Calculated results with some random noise added

monoclinic hafnium zirconate (Pc, no. 7), scandium–lanthanum complex (ScHf–LaZr), compositionally ordered alloy by approximate HSE06 (remark: the host may rearrange around La_Zr–Sc_Hf(+2); the host may rearrange around La_Zr–Sc_Hf(+1)) -> (2+/+) double donor level above the valence band 0.39 eV
4H-carborundum, beryllium–boron complex (BeSi–BSi) by approximate HSE06 -> (2-/3-) triple acceptor level above the valence band 2.67 eV
ferroelectric orthorhombic hafnium dioxide, yttrium–tantalum complex (YHf–TaHf) by approximate HSE06 (remark: some electrons of Ta_Hf–Y_Hf(-3) may be the host's own) -> (-/3-) transition level above the valence band 5.37 eV
beta-gallia, lithium–iron complex (Li_{i}–Fe_{Ga}) by approximate HSE06 -> (+/0) donor level above the valence band 3.11 eV